Surrogate-model predictions

crystal; symmetry; case; functional; remark; result
β-Ga2O3; -; Cd-on-Ga substitution in the first coordination shell of Cu at a site normally held by Ga; ML-predicted HSE06; -; stabilization energy of the pair in Cd_Ga(-1) + Cu_Ga(0) → Cd_Ga–Cu_Ga(-1) 0.23 eV
HfO2; Pca21; Br interstitial with charge +3, polar orthorhombic; estimated r2SCAN; -; migration barrier 1.56 eV
4H-SiC; -; nearest-neighbor pair of a Zn_C substitution and a Mg atom occupying a Si site; ML-predicted HSE06; shallow levels aren't counted; energy of the -2/-3 transition above the valence band top 2.69 eV
α-Al2O3; -; Mg on Al's site next to interstitial Na; estimated HSE06; -; charge-conserving binding energy for Mg_Al(+1) + Na_i(+1) → Mg_Al–Na_i(+2) 0.01 eV
monoclinic ZrO2; -; Ba occupying one Zr site adjacent to substitutional C on the O site; estimated HSE06; -; binding energy with pair and constituents neutral 4.71 eV
wurtzite ZnO; P63mc; nearest-neighbour configuration of Te occupying one O site and a single Zn vacancy; ML-predicted HSE06; -; binding energy of the +2 complex 5.17 eV
AlN; -; Mn_int, q = +2, wurtzite; ML-HSE06; -; rate-limiting migration barrier 2.07 eV
C; Fd-3m; complex of the Ni_i defect and O substituting for C at nearest-neighbour separation; ML-HSE06; -; reaction energy gain for O_C(0) + Ni_i(+1) → O_C–Ni_i(+1) 2.35 eV
silicon; -; Li interstitial in the first coordination shell of an interstitial Si atom; estimated HSE06; -; binding energy with the Fermi level at the conduction band's bottom 1.42 eV
AlAs; F-43m; interstitial Ru diffusion, zinc-blende, charge 0; ML-r2SCAN; -; migration energy 1.07 eV
wurtzite GaN; -; complex of one Zr atom in place of a host Ga atom and Mn at an interstitial site at nearest-neighbour separation; ML-HSE06; shallow levels aren't counted; +4/+3 thermodynamic level (from VBM) 0.09 eV
rutile SnO2; -; substitutional P on the Sn sublattice next to a vacant O site; estimated HSE06; -; complex binding energy, P_Sn(+1) + v_O(+2) → P_Sn–v_O(+3) 0.19 eV
α-quartz SiO2; -; complex of Na replacing a Si atom and a Na atom at an interstitial site; estimated HSE06; -; neutral-state association energy 7.75 eV
wurtzite BeO; P63mc; first-neighbour pair formed by Mg substituting for Be and the B_Be substitutional defect; estimated HSE06; -; binding energy when E_F lies at mid-gap 0.19 eV
InGaAs2; -; Se on interstitial sites, q = 0, ordered zinc-blende; ML-HSE06; -; rate-limiting migration barrier 0.68 eV
zinc-blende InP; -; interstitial Be, q = 0; estimated HSE06; -; energy barrier for diffusion (excluding formation) 1.04 eV